# Machine-learning estimates (not first-principles results)

compound & method & remark & n-SBH [eV] \\
\hline
PdCu$_{3}$(110) contact to rhombohedral InSe(0001) & ML-r2SCAN+rVV10 with HSE06 band edges & this method failed a lab check & -0.03 \\
TiN(100) contact to SnO$_{2}$(100), fit 3 & ML-r2SCAN+rVV10 with HSE06 band edges & this method failed a lab check & -0.52 \\
CuMnAs(110) contact to SrCaGe(001) & ML-r2SCAN+rVV10 with HSE06 band edges & this method failed a lab check & 0.62 \\
Zr$_{5}$Te$_{6}$(11$\bar{2}$0) contact to SiO$_{2}$(101) [I$\bar{4}$2d] & ML-r2SCAN+rVV10 with HSE06 band edges & this method failed a lab check & 2.70 \\
P4/mmm PdHg(101) on Fm-3m BaF2(110) & ML-r2SCAN+rVV10 with HSE06 band edges & this method failed a lab check & 3.98 \\
Nb$_{2}$Se$_{3}$(10$\bar{1}$) contact to SrMoO$_{4}$(101) & ML-r2SCAN+rVV10 with HSE06 band edges & this method failed a lab check & 2.44 \\
NbIr$_{3}$(110) contact to CaCO$_{3}$(0001) & ML-r2SCAN+rVV10 with HSE06 band edges & this method failed a lab check & 3.25 \\
Fd-3m ZrMo2(100) on I41/amd TiO2(112) & ML-r2SCAN+rVV10 with HSE06 band edges & this method failed a lab check & 0.20 \\
Pt$_{3}$Ge(112) contact to MgF$_{2}$(100) & ML-r2SCAN+rVV10 with HSE06 band edges & this method failed a lab check & 3.31 \\
P-6m2 TaN(10-10) on Pmc21 AlGaN2(100) [wurtzite (11-20)] & ML-r2SCAN+rVV10 with HSE06 band edges & this method failed a lab check & 2.01 \\
Nb$_{2}$B$_{3}$(010) contact to BaSrTi$_{2}$O$_{6}$(110) [perovskite (100)] & ML-r2SCAN+rVV10 with HSE06 band edges & this method failed a lab check & 0.31 \\
R-3m Y2C(10-14) on Pnma ScAlO3(100) & ML-r2SCAN+rVV10 with HSE06 band edges & this method failed a lab check & 1.70 \\
ScSb(100) contact to ZnAl$_{2}$Se$_{4}$(001) & ML-r2SCAN+rVV10 with HSE06 band edges & this method failed a lab check & 1.62 \\
tetragonal MoO$_{2}$(001) contact to CsCl(110) & ML-r2SCAN+rVV10 with HSE06 band edges & this method failed a lab check & 2.59 \\
Fd-3m ZrMo2(110) on Pnma PbBr2(100) & ML-r2SCAN+rVV10 with HSE06 band edges & this method failed a lab check & 1.11 \\
TiSi$_{2}$(021) [Cmcm] contact to SmSF(001) & ML-r2SCAN+rVV10 with HSE06 band edges & this method failed a lab check; 4f levels left out & -0.18 \\